Estimates from a network trained on simulations

crystal, space group, case, method, remark, result
Y2Ni2Te, P-6m2, -, ML-r2SCAN, -, Drude plasma energy ħΩ_p 3.0 eV
ordered In0.5Ga0.5P, R3m, Mg incorporated on the Ga sublattice, ML-HSE06, further charges may be stable, (0/−) charge transition level above the VBM 0.0 eV
amorphous Zr91Ta5Hf4 oxide, -, -, ML-r2SCAN with HSE06's shift, a learned potential made the glass; this method failed a lab check, predicted optical band gap E_g from the Tauc plot 5.0 eV
nickel titanium oxide (NiTi11O24), Cmmm, -, ML-r2SCAN+U, -, ΔE_f -3.1 eV/atom
(103)-oriented Ca3Cl2F4 surface, P4/nmm, -, ML-r2SCAN+rVV10, -, surface energy per unit area 0.6 J m-2
amorphous SiO2/HfO2 with an oxide layer of 75% Pb and 25% Sm, -, -, ML-r2SCAN, a learned potential made the glass; this method failed a lab check; the HfO2 is largely crystalline, ΔVt -0.81 V
Cu2BeSiSe4, I-42m, Cu-on-Be antisite defect, ML-r2SCAN with HSE06 band edges, further charges may be stable, (0/−) charge transition level above the VBM 0.2 eV
intermetallic IrCuZn2, R-3m, -, ML-r2SCAN, -, ΔE_f -0.2 eV/atom